1. β-ThCl4 (001)/trirutile zinc antimonate (100) stack: ML-r2SCAN+rVV10 with HSE06 band edges valence offset (film less substrate) 1.1 eV